Estimated by a model fitted to DFT

crystal	space group	case	method	result
HfO2	Pca21	vacancy of O next to interstitial Cr	ML-predicted HSE06	binding energy associated with v_O(+2) + Cr_i(+3) → v_O–Cr_i(+5) -0.6 eV
3C-SiC	-	Ge substituting for Si paired with Mo occupying one Si site at nearest-neighbour distance	ML-HSE06	complex binding energy with E_F at the valence band's top -0.02 eV
C	Fd-3m	interstitial F next to interstitial Na	ML-HSE06	charge-conserving binding energy for F_i(-1) + Na_i(+1) → F_i–Na_i(0) 1.62 eV
silicon	-	complex of As at a site normally held by Si and Na at a site normally held by Si at nearest-neighbour separation	ML-predicted HSE06	binding energy (positive if they attract) (Fermi level at mid-gap) 1.19 eV
monoclinic ZrO2	P21/c	complex of indium on the zirconium site and a fluorine interstitial	estimated HSE06	binding energy of the pair in charge state 0 1.46 eV
α-GaN	-	lutetium substituting for gallium next to phosphorus substituting for nitrogen	ML-estimated HSE06	neutral complex dissociation energy -0.41 eV
β-Ga2O3	-	Be on Ga's site next to interstitial Cr	ML-predicted HSE06	binding energy (Fermi level at the conduction band's bottom) 0.64 eV